Estimates, from a fitted model

# ML-estimated polycrystalline bulk modulus [GPa]; ML-estimated highest Raman-active frequency [meV]; ML-estimated shear modulus [GPa]
Sb$_{2}$Te$_{2}$O: 37.2, 48.5, 18.3
InRe (Pm$\bar{3}$m, No. 221): 157, 23.3, 78
Ba$_{3}$MnS$_{5}$: 47.2, 50.2, 23.5
Ca6SSe6Pt: 56, 34.5, 30.3
Mg(AsO3)2: 146, 96.9, 89
Li$_{3}$BH$_{6}$: 19.7, 291, 15.9
GdRb: 8.7, 13.2, 4.48
Fe$_{2}$NiN: 174, 73.1, 62
Tl$_{9}$Ga$_{3}$Pd$_{2}$O$_{13}$: 46.8, 80.2, 18.2
Rb$_{3}$Li$_{4}$Sn$_{2}$F$_{15}$: 32.3, 76.7, 18.1
Tb$_{0.8}$Dy$_{0.2}$H$_{2.9}$ (Fm$\bar{3}$m, No. 225): 81, 192, 52
Zr2.25Mo0.75Ni4N4: 231, 79.5, 101
Dy$_{3}$BO$_{6}$: 159, 137, 70
Ir0.05Al0.95: 89, 44.3, 47.2
ordered HfSi$_{0.5}$Sn$_{0.5}$: 134, 47.5, 66
Yb$_{0.92}$Ca$_{0.08}$P$_{3}$: 75, 54.8, 40.5
B$_{4}$N: 213, 162, 210
Sb3S4: 25.5, 41.1, 15.2
Ce11Co4In9: 58, 24.4, 25.8
ZrGeB: 154, 71.4, 109
Nb2TlC: 169, 78.7, 84
Zr$_{0.5}$Ti$_{0.5}$W$_{2}$O$_{8}$: 85, 131, 34.6
Al$_{1.8}$In$_{0.2}$Te$_{3}$: 27.4, 47.9, 14.7
Cs$_{1.64}$K$_{0.36}$NiO$_{2}$: 26.5, 81.5, 10.2